At the ML model of a learned potential level, Ta2O5-doped SiO2 glass (7 mol% Ta2O5) shows a density (d) of 2.84 g/cm^3.